Output of a DFT surrogate for possibly hypothetical materials:

Calculations on N7P10 (Fdd2) (at 300 K) with ML-r²SCAN yield a phonon thermal diffusivity of 2.77 mm²/s.